# Surrogate-model predictions for known or invented materials

Calculations on CaLaSrZn (space group P4mm) with ML-r2SCAN yield an imaginary dielectric function ε_2 (interband only) at 1.25 eV of 27.
Calculations on TiCu2AuO5 (space group #1) with ML-r2SCAN+U shifted to the HSE06 gap yield an estimated energy difference ΔE (absorption onset minus band gap) of 0.14 eV.